Estimates, from a fitted model

Columns: ML-estimated bulk modulus [gigapascals]; ML-estimated enthalpy of formation [eV atom⁻¹]; ML-estimated linear thermal expansion coefficient [10⁻⁶/K]; ML-estimated mean atomic volume [Å³]; ML-estimated Debye temperature Θ_D [K]
NiSb2Au: 100 -0.20 14.4 19.82 215
Sr0.5Ba0.5BrF: 45 -3.4 25.4 23.7 235
CaRu4P12: 170 -0.63 7.6 15.18 584
SrCrS4: 42 -1.1 13.8 22.9 272
BSO5: 31 -1.8 22.4 10.99 519
CuO3: 30 -0.17 19.7 11.78 329
ZnNiPt2 [P4/mmm]: 210 -0.33 12.5 13.66 288
ReRuNiMn: 240 -0.05 9.6 12.98 426
SrHfCO5: 100 -2.9 10.6 12.71 399
Ca6BeSe5O2: 58 -2.3 14.3 21.8 307
Ba5Ta2O9(O2) [C2/c, monoclinic]: 100 -3.2 11.8 16.80 286
Fe0.02Ni0.98 [Fm-3m, cubic]: 190 -0.02 12.8 10.96 469
molybdenum monoxide (MoO): 230 -1.4 7.2 11.21 489
La0.22Nd1.78O3: 140 -3.7 11.1 16.17 369
TbSnAu2: 100 -0.73 16.7 20.9 161
NdFeAs [Pnma, orthorhombic]: 90 -0.9 12.6 19.74 291
Mg0.93Mn0.07Cr2O4: 190 -2.6 5.4 10.35 631
IrSe14: 20 -0.06 26.8 26.2 169
Tb2Be3P6O21: 90 -3.0 6.8 12.36 523
V0.9506Ta0.0194Sb2: 90 -0.17 13.2 20.3 254
TlFeTe2 [R-3m, rhombohedral]: 27 -0.23 17.6 28.2 139
Sr0.6Ba2.4STaO8.5: 73 -3.0 13.9 15.33 320
CuBrF: 23 -1.1 21.2 18.45 194
Na1.002Al1.024Si1.8207Ge0.1583O6: 140 -3.1 7.5 10.08 757
Zr0.9Cr2.1: 130 -0.02 8.5 15.28 377
Ho6Cr2CuO13: 160 -3.3 8.1 12.42 426
K0.968Ca0.032Mg0.04Al0.96Si2S6: 26 -1.2 15.0 23.3 289
GaZn4S8: 66 -0.8 10.0 19.86 325
EuMg1.15Tl0.85: 33 -0.38 21.3 29.2 181
SiSb0.02O1.98: 41 -3.1 11.3 13.26 560
CaZrO0.31S2.69: 78 -2.2 12.2 20.7 352
Sr9V6Si2O28: 75 -3.1 10.7 14.14 425